Estimates from a network trained on simulations for materials that may not exist (not simulated directly)

ML-r²SCAN run on Sc3Fe3ClO8F (Pmna) finished: hole mass = 2.03 m_e
ML-r2SCAN+rVV10 run on LiTlHgCl6 (P312) finished: hole mass = 2.39 m_e
ML-r²SCAN run on Ac2TiS5 (Pnma) finished: hole mass = 0.74 m_e
ML-r2SCAN+rVV10 run on YBi2AsAu2S8 (Pnma) finished: hole mass = 1.20 m_e
an ML model of a calculation of effective masses (r2SCAN on HSE06's structure, without spin-orbit coupling) run on Rb2Ca6Al6Te7S13 (P212121) finished: mean hole mass = 1.74 mₑ
ML-r²SCAN run on BeCN2 (P-1) finished: hole mass = 1.18 m_e
ML-r²SCAN run on Sc2Mg(SO4)2·4H2O (P21/c) finished: hole mass = 10.1 m_e
ML-r²SCAN run on Ca2CeThH4F16 (I-4) finished: hole mass = 21.7 m_e
ML-r2SCAN+rVV10 run on Ag2CeBr6 (P-31m) finished: hole mass = 2.17 m_e
ML-r2SCAN+U run on Mn6Nb3V3O22 (P21) finished: hole mass = 8.6 m_e
ML-r²SCAN run on Ca2AsRuO6 (Cm) finished: hole mass = 6.1 m_e
ML-r²SCAN run on ZrGeO3 (Pbca) finished: hole mass = 1.51 m_e
ML-r²SCAN run on CsLaCu2F8 (I422) finished: hole mass = 29.7 m_e
ML-HSE06 with spin-orbit coupling where it matters, averaged at 300 K, over all directions run on MgHg2Se2S (Cmc21) finished: mean hole mass in HSE06 = 0.99 mₑ
ML-r²SCAN run on MgNb4Zn7In4N16 (P-1) finished: hole mass = 2.23 m_e
ML-r2SCAN+U run on Nd8Cr7SbO24 (P-1) finished: hole mass = 4.8 m_e
ML-r2SCAN+rVV10 run on Cs50Na5Bi2Te14As7 (R-3m) finished: hole mass = 5.1 m_e
ML-r2SCAN+U+rVV10 run on WNb2O8 (C2/m) finished: hole mass = 3.2 m_e
ML-r²SCAN run on KBaAs3Br2O14 (C2/c) finished: hole mass = 7.7 m_e
ML-r2SCAN+rVV10 run on Bi14NpBr16 (P-1) finished: hole mass = 2.48 m_e
ML-HSE06 with spin-orbit coupling where it matters, averaged at 300 K, over all directions run on CdZnS2 (P-4m2) finished: mean hole mass in HSE06 = 0.80 mₑ
ML-r²SCAN run on Ag2As2Se5 (Pna21) finished: hole mass = 1.26 m_e
ML-r2SCAN+rVV10 run on CsGaMo6Br18 (P-31c) finished: hole mass = 11.2 m_e
ML-r2SCAN+rVV10 run on KLiHgS2 (Cmme) finished: hole mass = 1.24 m_e
ML-r²SCAN run on Lu2Zn2O5 (P42/m) finished: hole mass = 2.17 m_e
ML-r²SCAN run on Sr6GeO8 (Fm-3m) finished: hole mass = 1.80 m_e
ML-r2SCAN+U run on La2NiAlO6 (R-3m) finished: hole mass = 1.94 m_e
ML-r2SCAN+rVV10 run on Cs2YbMgAs2 (P-4m2) finished: hole mass = 22.9 m_e
ML-r2SCAN+U+rVV10 run on Fr6Mn3NiCl14 (I4/mmm) finished: hole mass = 5.9 m_e
ML-r2SCAN+rVV10 run on K34H5I12Br17 (P-1) finished: hole mass = 22.8 m_e
ML-r2SCAN+rVV10 run on Si46H26Cl6 (Fm-3m) finished: hole mass = 0.98 m_e
ML-r2SCAN+rVV10 run on AgScTe2 (P2/m) finished: hole mass = 0.321 m_e